formula  symmetry  method  bulk modulus [GPa]
ZnCa₂Te₃  Cmcm  ML-r2SCAN+rVV10  35.7